* amorphous Ta63Al19Mg18 oxide: ML-r²SCAN with HSE06's shift (remark: a learned potential made the glass; this method failed a lab check) predicted Tauc gap 4.8 eV